Surrogate-model predictions

surrogate DFT-HSE06 gives aluminum-site magnesium complexed with lanthanum-site zinc in rhombohedral lanthanum aluminum oxide (R-3c) an association energy (positive = bound) for (Mg_Al-Zn_La) (q = +2) formed from Mg_Al (q = +1) + Zn_La (q = +1) of 0.86 eV.
ML-DFT-HSE06 gives germanium-site cobalt complexed with interstitial silicon in zincblende Si0.5Ge0.5 (an ordered alloy) (remark: shallow levels aren't counted) an Ec − ε(-/0) of 0.29 eV.